Estimates from a network trained on simulations for real and hypothetical materials (not calculations).

Compound	Space group	Theory	Electron band mass [m0]
Ge2P2Se6	Pc	ML-r²SCAN+rVV10	0.69
Na2PrWO4(PO4)	Ibca, no. 73	ML-r²SCAN	3.5
NbOF	Ama2, no. 40	ML-r²SCAN+U	1.41
Ta4Tl2Ni3O16	Cmmm	ML-r²SCAN+U	0.47